At the ML-r2SCAN+rVV10 level, C26H18Br2Cl2PdN4O6S2 [No. 2] shows a conduction-band effective mass of 9.0 mₑ.
According to ML-HSE06 with spin–orbit coupling, the Cd0.25Mg0.75S0.0625Se0.9375/Al0.9375Ga0.0625As0.5Sb0.5 heterojunction, strained to InP (110) (remark: this method failed a lab check) has a valence-band offset (Cd0.25Mg0.75S0.0625Se0.9375 minus Al0.9375Ga0.0625As0.5Sb0.5) of -1.77 eV.
At the ML-r2SCAN+rVV10 with HSE06 band edges level, monolayer WS2 on TiSe2 (remark: this method failed a lab check) shows a Schottky barrier height for electrons of 1.60 eV.
At the ML-r2SCAN+rVV10 with HSE06 band edges level, the W(110)/CaZrO3(001) interface shows a Schottky barrier height for electrons of 1.39 eV.